Machine-learning estimates, not calculations

surrogate r2SCAN+rVV10 predicts that a Ti$_{3}$SiC$_{2}$(0001)/RuO$_{2}$(110) stack has an interfacial work of separation of 5.39 J/m^2.
surrogate r2SCAN+rVV10 predicts that a ThO$_{2}$(111)/MoSe$_{2}$(0001) stack has an interfacial work of separation of 0.37 J/m^2.
surrogate r2SCAN+rVV10 predicts that R-3m PdCoO2(01-12) on F-43m TiPtSn(110) (remark: this method failed a lab check: work of separation) has an interfacial work of separation of 3.15 J/m^2.
surrogate r2SCAN+rVV10 gives Pmmn RuB2(110) on Fm-3m KI(110) (remark: this method failed a lab check: work of separation) an interfacial work of separation of 0.59 J/m^2.
surrogate r2SCAN+rVV10 predicts that Cmcm TiSi2(010) on P-3m1 SrMg2N2(10-11) (remark: this method failed a lab check: work of separation) has an interfacial work of separation of 1.68 J/m^2.
surrogate r2SCAN+rVV10 predicts that a MnTe(0001)/Ge$_{4}$As$_{2}$Te$_{7}$(0001) stack has an interfacial work of separation of 0.35 J/m^2.
surrogate r2SCAN+rVV10 predicts that P63/mmc Nb2AlC(0001) on Fm-3m NiSi2(110) has an interfacial work of separation of 4.45 J/m^2.
surrogate r2SCAN+rVV10 gives an YIr$_{2}$(111)/SrAgP(0001) stack (remark: this method failed a lab check: work of separation) an interfacial work of separation of 2.7 J/m^2.